| crystal | space group | functional | formation energy [eV per atom] |
|---|---|---|---|
| ordered Ba0.5Sr1.5InHO4 | P2221 | ML-r2SCAN | -2.31 |
| Mn3CoW4O12 | Cmc21 | ML-r2SCAN+U | -1.92 |
| WRhPd3 | C2/c | ML-r2SCAN | -0.05 |
| TiCrMo7As7O39 | C2 | ML-HSE06 | -1.67 |
| NaIn(CN2)2 | Pbcn | ML-r2SCANh | -0.25 |
| KRb2TaPoSe3 | P21 | ML-r2SCAN+rVV10 | -1.17 |
| Y8TaGa2N12 | P21/c | ML-r2SCAN | -1.54 |
| Tb2Be2SiO7 | P-421m | ML-r2SCANh | -3.47 |
| Si14As9 | R3c | ML-r2SCAN+D4 | 0.01 |
| Sr2Np2O7 | P21/m | ML-r2SCAN | -3.36 |
| NiW15Ru48 | Fmm2 | ML-r2SCAN | -0.02 |
| Mo3Be2P2 | Immm | ML-r2SCAN | -0.32 |
| BaMgIrIn2 | P4/mmm | ML-r2SCAN | -0.46 |
| Ra5Ta4Hg3Bi4O3 | Cmm2 | ML-r2SCAN+rVV10 | -1.19 |
| La6ScZn5 | Pmm2 | ML-r2SCAN | -0.25 |
| MnAl4 | P2/m | ML-r2SCAN | -0.13 |